Approximate values: calculated results with some random noise added.

The entry for F on O's site next to a vacancy of Si in α-quartz SiO2 (P3221) (remark: the host may rearrange around F_O(0)) records the approximate HSE06 E<sub>bind</sub> for neutral pair from neutral constituents (positive means attraction) as 5.83 eV.
For the Nb<sub>W</sub>-v<sub>Se</sub> complex in 2H-tungsten(IV) selenide, approximate HSE06 gives the E<sub>bind</sub> for neutral pair from neutral constituents (positive means attraction) as 0.26 eV.
According to approximate HSE06, the E<sub>bind</sub> for neutral pair from neutral constituents (positive means attraction) for S on C's site next to Si on C's site in 4H-SiC (P63mc) equals about -0.12 eV.
Note on the W<sub>In</sub>-v<sub>Zn</sub> complex in indium gallium zinc oxide (P2/m, atomically ordered alloy) (remark: the host may rearrange around v_Zn(0)): E<sub>bind</sub> for neutral pair from neutral constituents (positive means attraction) with approximate HSE06 is about 4.86 eV.
For the E<sub>bind</sub> for neutral pair from neutral constituents (positive means attraction) of the Cu<sub>Zn</sub>-S<sub>O</sub> complex in wurtzite zinc(II) oxide (P6<sub>3</sub>mc) (remark: Cu_Zn–S_O can rearrange into a lower defect), approximate HSE06 yields 0.27 eV.
Turning to C on Si's site next to interstitial F in diamond cubic Si (Fd-3m), the approximate HSE06 E<sub>bind</sub> for neutral pair from neutral constituents (positive means attraction) amounts to 0.41 eV.
When the Cd<sub>Ga</sub>-Ge<sub>Ga</sub> complex in wurtzite gallium(III) nitride (P6<sub>3</sub>mc) is treated with approximate HSE06, the E<sub>bind</sub> for neutral pair from neutral constituents (positive means attraction) is about 3.4 eV.
[approximate HSE06] The E<sub>bind</sub> for neutral pair from neutral constituents (positive means attraction) for the Sc<sub>Hf</sub>-Sr<sub>Hf</sub> complex in hafnium dioxide (Pca2<sub>1</sub>) is about 0.64 eV.
With exchange and correlation described by approximate HSE06, the E<sub>bind</sub> for neutral pair from neutral constituents (positive means attraction) for the C<sub>Ge</sub>-Ga<sub>Ge</sub> complex in diamond-cubic germanium is 0.67 eV.
System: Si on Ge's site next to Si on Ge's site in rutile GeO2 (P42/mnm); functional: approximate HSE06; E<sub>bind</sub> for neutral pair from neutral constituents (positive means attraction): 0.7 eV.
The value we adopt for the approximate HSE06 E<sub>bind</sub> for neutral pair from neutral constituents (positive means attraction) of Bi on Si's site next to interstitial C in diamond cubic Si (Fd-3m) (remark: the host may rearrange around Bi_Si–C_i(0)) is 0.77 eV.
For the E<sub>bind</sub> for neutral pair from neutral constituents (positive means attraction) for the v<sub>O</sub>-H<sub>i</sub> complex in sinoite (disilicon dinitride oxide) (remark: the atom fills the vacancy), the approximate HSE06 value is about 0.97 eV.
For O on N's site next to S on N's site in BN (F-43m), the E<sub>bind</sub> for neutral pair from neutral constituents (positive means attraction) at the approximate HSE06 level of theory is 1.83 eV.
According to approximate HSE06, the E<sub>bind</sub> for neutral pair from neutral constituents (positive means attraction) for Fe on Ga's site next to interstitial H in wurtzite GaN (P63mc) equals about 2.51 eV.
